Estimated by a model fitted to DFT

The complex formed by Mg replacing C and vanadium replacing Si in 4H-carborundum was studied in ML-predicted HSE06, where its pairing energy for Mg_C⁰ + vanadium_Si⁺ -> (Mg_C–vanadium_Si)⁺ (energy cost of separating the pair) equals 1.73 eV.